# ML estimates (not simulated directly)

Crystal & Space group & Method & Conduction-band density-of-states effective mass [m_e] \\
\hline
Te(VO)$_{4}$(PO$_{4}$)$_{4}$ & P-42$_{1}$m & ML-r²SCAN+U & 9 \\
K$_{3}$InCr$_{2}$S$_{6}$ (potassium indium chromium sulfide) & C2/m & ML-DFT (r2SCAN) & 4 \\
Mg$_{3}$Zr$_{8}$Si$_{2}$Bi$_{3}$Pt$_{8}$ & P1 & ML-DFT (r2SCAN) & 1.4 \\
C6H8GdNO9S & P-1 & ML-r²SCAN+rVV10 & 13 \\
CsLiCeBr6 & P-31c & ML-r²SCAN+rVV10 & 40 \\
BaLa$_{2}$S$_{4}$ (barium lanthanum sulfide) & Fd-3m & ML-DFT (r2SCAN) & 1.2 \\
Bi2Cd5Gd4O14 & P-1 & ML-DFT (r2SCAN) & 0.7 \\
Ba$_{2}$La$_{2}$CoW$_{2}$O$_{12}$ & R-3m & ML-r²SCAN+U & 3 \\